Estimates, from a fitted model

ML-estimated direct bandgap [eV]
BiMgS2O8: 5.41
TiCu4Te4 (titanium copper telluride) (space group P-43m): 1.13
Sm2OF4: 7.99
Hg2Bi2Se5 (mercury bismuth selenide): 0.94
Sr0.5Ti0.99Mn0.01Pb0.5O3: 3.51
Bi5InS9 (bismuth indium sulfide): 1.40
Hf2In4TeI13: 1.69
MnRuO4 (manganese ruthenium oxide) (space group P21/c): 0.39
PrSi5P4Ru2: 1.25
Ga2In2GeO8: 4.39
CaCd2N2 (calcium cadmium nitride): 1.30
LiBi2I7 (lithium bismuth iodide): 1.92
Fe2Ti2Ba2S2O15: 2.85
Ge0.12Si0.88Te: 1.01
Ga1.55Fe0.45O3 (gallium iron oxide): 3.52
Rb2Sb4Mo2O17: 3.76
CdGeAg2Te4: 0.81
SiHgCu2Se4: 1.26
BaTiN2 (barium titanium nitride): 1.85
NbNS: 1.63
Rb2AgLaCl2Br4: 4.51
Tb2Cs3I6Cl3: 3.99
Cu3PO4: 1.99
Si3As3Rh: 1.38